Surrogate-model predictions

crystal; symmetry; case; method; remark; result
monoclinic HfO2; P21/c; Na on Hf's site next to Ti on Hf's site; surrogate HSE06; shallow levels aren't counted; transition level above valence band (+1/0) 0.62 eV
monoclinic zirconia; -; C_i migration, q = 0; surrogate r2SCAN; -; migration barrier 2.18 eV